These calculated values have been blurred a little, so none is exact

We ran approximate r2SCAN on interstitial boron diffusion in GaN (+3 charge state) and found that its migration barrier (within the (0 0 1) plane) is 1.12 eV.
When zirconium-vacancy-assisted migration of zirconium-site germanium in monoclinic ZrO2 (P21/c, No. 14) (-4 charge state) is calculated with approximate HSE06, the migration barrier (along [0 0 1]) is 2.7 eV.
When gold-vacancy-assisted migration of gold-site rhenium in Au is calculated with approximate r2SCAN, the migration barrier (in all three dimensions) is 1.42 eV.
We ran approximate HSE06 on interstitial nickel diffusion in rhombohedral LaAlO3 (R-3c, No. 167) (+1 charge state, unpaired electrons: 1) and found that its migration barrier (in all three dimensions) is 1.49 eV.
We ran approximate r2SCAN on niobium-vacancy-assisted migration of niobium-site magnesium in Nb and found that its migration barrier (in all three dimensions) is 0.66 eV.
When interstitial potassium diffusion in anatase TiO2 (I41/amd, No. 141) (+1 charge state) is calculated with approximate r2SCAN, the migration barrier (in all three dimensions) is 0.7 eV.
When interstitial antimony diffusion in ordered crystalline InGaZnO4 (P2/m, No. 10) (+5 charge state) is calculated with approximate HSE06 (remark: In r2SCAN a form with the displaced host atom further from the guest, or the host further rearranged, lies up to 0.8 eV below the lowest compact form; The lowest form's or the saddle's largest moves, in the smaller cell and then in HSE06, add up to over 0.8 Å, so HSE06's value is less sure), the migration barrier (along [0 1 0]) is 2.12 eV.
When interstitial phosphorus diffusion in rhombohedral LiTaO3 (R3c, No. 161) (+3 charge state) is calculated with approximate r2SCAN, the migration barrier (within the (0 0 1) plane) is 3.95 eV.
We ran approximate r2SCAN on Hf migration by the interstitial mechanism in Ga2O3 (C2/m) (β-phase, charge +4) (remark: In r2SCAN a form with the displaced host atom further from the guest, or the host further rearranged, lies up to 0.4 eV below the lowest compact form) and found that its migration barrier (along [0 0 1]) is 1.45 eV.
When interstitial fluorine diffusion in C54 TiSi2 (Fddd, No. 70) is calculated with approximate r2SCAN, the migration barrier (along [3 0 -1]) is 0.47 eV.
We ran approximate HSE06 on zinc-vacancy-assisted migration of zinc-site tin in zincblende ZnS (F-43m, No. 216) (neutral) and found that its migration barrier (in all three dimensions) is 1.94 eV.
When interstitial silver diffusion in monoclinic HfO2 (P21/c, No. 14) (+1 charge state) is calculated with approximate HSE06, the migration barrier (in all three dimensions) is 2.31 eV.
When interstitial indium diffusion in rhombohedral YOF (R-3m, No. 166) (+1 charge state) is calculated with approximate r2SCAN, the migration barrier (within the (0 0 1) plane) is 1.8 eV.
When Pt migration by the interstitial mechanism in SiC (F-43m) (3C, charge +2) is calculated with approximate HSE06, the migration barrier (in all three dimensions) is 1.92 eV.
We ran approximate r2SCAN on oxygen-vacancy-assisted migration of oxygen-site chlorine in zircon-type ZrSiO4 (I41/amd, No. 141) (+1 charge state) (remark: At the highest saddle the closed shell isn't the lowest electronic state) and found that its migration barrier (in all three dimensions) is 4.3 eV.
When interstitial indium diffusion in hexagonal BN (P63/mmc, No. 194) (+1 charge state) is calculated with approximate r2SCAN, the migration barrier (within the (0 0 1) plane) is 0.09 eV.
We ran approximate HSE06 on germanium-vacancy-assisted migration of germanium-site phosphorus in Ge (-2 charge state, unpaired electrons: 1) (remark: At the lowest form or the saddle a carrier is only weakly bound, and spreads over much of the supercell) and found that its migration barrier (in all three dimensions) is 0.78 eV.
When oxygen-vacancy-assisted migration of oxygen-site carbon in bixbyite In2O3 (Ia-3, No. 206) (neutral) is calculated with approximate r2SCAN (remark: r2SCAN's barrier changed by -0.36 eV from the smaller supercell to the larger, so it may not be converged in the cell's size), the migration barrier (at least along [1 1 1]) is 1.98 eV.
We ran approximate r2SCAN on interstitial manganese diffusion in ZnTe (+1 charge state, unpaired electrons: 4) and found that its migration barrier (in all three dimensions) is 0.48 eV.
When P migration by the vacancy mechanism in AlAs (F-43m) (zinc-blende, on As's site, paired with a vacancy of As, charge -1) is calculated with approximate r2SCAN, the migration barrier (in all three dimensions) is 2.75 eV.
We ran approximate HSE06 on interstitial ruthenium diffusion in AlN (+2 charge state) and found that its migration barrier (within the (0 0 1) plane) is 2.98 eV.
We ran approximate HSE06 on interstitial fluorine diffusion in rutile SnO2 (P42/mnm, No. 136) (+1 charge state) and found that its migration barrier (along [1 1 0]) is 2.19 eV.
When interstitial arsenic diffusion in MgO (-1 charge state) is calculated with approximate HSE06, the migration barrier (in all three dimensions) is 1.01 eV.
When interstitial zinc diffusion in CdTe (+2 charge state) is calculated with approximate HSE06, the migration barrier (in all three dimensions) is 0.99 eV.
When N migration by the vacancy mechanism in BeO (P63mc) (wurtzite, on O's site, paired with a vacancy of O, charge -1) is calculated with approximate r2SCAN (remark: At the highest saddle the closed shell isn't the lowest electronic state), the migration barrier (within the (0 0 1) plane) is 4.71 eV.
We ran approximate r2SCAN on Mg migration by the vacancy mechanism in Ru (P63/mmc) (hcp, on Ru's site, paired with a vacancy of Ru) and found that its migration barrier (in all three dimensions) is 2.48 eV.